According to ML-r2SCAN, a crystalline W3YN4/a-HfSiO4 gate stack (remark: a learned potential made the glass; this method failed a lab check) has a metal gate effective work function of 4.26 eV. At the ML-r2SCAN+rVV10 with HSE06 band edges level, neodymium disulfide (100) [P21/c] deposited on CaGeN2(001) [I-42d] (remark: 4f levels left out) shows a valence-band offset (NdS2 minus CaGeN2) of 0.39 eV. At the ML-r2SCAN+rVV10 with HSE06 band edges level, Fm-3m Li3Sb(110) on Cmcm La3TaO7(100) shows a valence-band offset (Li3Sb minus La3TaO7) of 3.50 eV. According to ML-r2SCAN, the (10-14) facet of Sn6B2Mo8Pt15 in No. 148 has a surface energy per unit area of 1.60 J/m². According to ML-r2SCAN, quasi-harmonic to first order, SrLa4Mg18Hg intermetallic in No. 160 has a mean linear thermal expansion coefficient at 300 K from r2SCAN of 17.3 ×10⁻⁶ K⁻¹. At the ML-r2SCAN level, HfZrN2IBr in No. 3 shows an effective mass (holes) of 0.70 m₀. At the ML-r2SCAN+rVV10 with HSE06 band edges level, monolayer MoSi2N4 on a rhodium(100) electrode (remark: this method failed a lab check) shows an n-type Schottky barrier of 0.40 eV. According to ML-r2SCAN, NbZn3 on Ge(111) has an interfacial energy γ of 0.94 J/m². At the ML-r2SCAN+rVV10 with HSE06 band edges level, a Pm-on-Hg substitution (PmHg) in HgGa4As4Se in No. 160 (remark: further charges may be stable; 4f levels left out) shows a (0/+1) CTL above the VBM of 0.95 eV. At the ML-r2SCAN+rVV10 and HSE06 level, VSiGe2S10 in No. 4 shows a static k value of 6.6. At the ML-r2SCAN level, LiZnSn4P5O18 in No. 12 shows a predicted band gap E_g of 3.25 eV. According to ML-HSE06, the (100) facet of bismuth magnesium vanadium selenide (BiMg2VSe6) in No. 63 (from the bulk band edges) has an E_vac − E_VBM of 6.16 eV. According to ML-r2SCAN, amorphous Co71N18Mo11 (remark: a learned potential made the glass) has a formation energy per atom (E_form) of 0.14 eV/atom. At the ML-HSE06 level, Cs2NaCa16As11Br8 in No. 14 shows a predicted band gap E_g of 1.42 eV. At the ML-HSE06 level, a N-on-S substitution (NS) in strontium indium gallium sulfide (Sr2InGaS5) in No. 4 (remark: further charges may be stable) shows an acceptor ionization energy (−1/0) of 0.98 eV. At the ML model of a dielectric-dependent hybrid+SOC level, the interface of Ba0.5Pb0.5TiO3 with CaTi0.75Ge0.25O3, (001) orientation, at the in-plane lattice constant of NaNbO3 (remark: this method failed a lab check) shows a valence-band offset (Ba0.5Pb0.5TiO3 minus CaTi0.75Ge0.25O3) of 1.25 eV. At the ML-r2SCAN level, a crystalline Ta3HfC4/a-Al2O3 gate stack (remark: a learned potential made the glass) shows an unrelaxed work of separation of 1.44 J/m². At the ML-r2SCAN with HSE06 band edges level, Ni4B3 on GaN(000-1) (remark: this method failed a lab check) shows an n-type Schottky barrier of 0.44 eV. According to ML-r2SCAN, zinc cadmium mercury oxide (Zn2CdHg3O6) in No. 26 (absolute temperature 300 K) has a lattice contribution to thermal conductivity in the isotopically pure limit of 2.64 W/(m·K). According to ML-r2SCAN, titanium phosphide on top of zinc oxide (0001) has an interfacial energy γ of -1.66 J/m². According to ML-r2SCAN with HSE06 band edges, a Ca vacancy (VCa) in Ca3SiS in No. 74 (in the growth limit that most favours this defect) (remark: further charges may be stable) has a formation energy ΔE_f with the Fermi level at the center of the bandgap of 1.43 eV. At the ML-r2SCAN+rVV10 level, the (110) facet of V3Hf intermetallic in No. 225 shows an electron work function of 4.55 eV. At the ML-r2SCAN level, BaSb4O11 in No. 182 shows a static k value of 10.6. According to ML-r2SCAN+rVV10 with HSE06 band edges, interstitial S (S_i) in tin zirconium sulfide (Sn3ZrS8) in No. 166 (in the growth limit that most favours this defect) (remark: further charges may be stable) has a formation energy ΔE_f with the Fermi level at the center of the bandgap of 1.01 eV. At the ML-r2SCAN+U level, magnesium cadmium vanadium fluoride (Mg4CdV3F16) in No. 44 (remark: without LO-TO splitting) shows a maximum zone-center phonon frequency (no LO-TO splitting) of 544 1/cm. According to ML-r2SCAN with HSE06's shift, amorphous Bi–Ti–Si–O (27.7 at.% Bi, 6.1 at.% Ti, 4.2 at.% Si and 62 at.% O) (remark: a learned potential made the glass; this method failed a lab check) has a predicted Tauc-plot optical bandgap of 3.45 eV. At the ML-r2SCAN level, amorphous LaW (atomic ratio La:W = 69:31) (remark: a learned potential made the glass) shows a formation energy per atom (E_form) of 0.28 eV/atom. According to ML-HSE06, HgSeN2 in No. 15 has an optical permittivity ε_opt of 4.74. At the ML-r2SCAN level, MgZr4Fe3Pd8Rh in No. 164 shows a bare plasma frequency ω_pl of 2.94 eV. According to ML-r2SCAN, an amorphous SiO2–HfO2 dielectric stack incorporating a layer of La–Yb–O with cation fractions of 50% La and 50% Yb (remark: a learned potential made the glass; this method failed a lab check; the HfO2 is largely crystalline) has a ΔVt of -0.468 V. According to ML-r2SCAN+rVV10, the (111) facet of ordered Hf0.5Ti0.5O2 in No. 18 has an E_vac − E_VBM of 7.45 eV. At the ML-r2SCAN level, ordered Sn0.75Si0.25O2 in No. 215 (remark: without LO-TO splitting) shows a maximum zone-center phonon frequency (no LO-TO splitting) of 879 1/cm.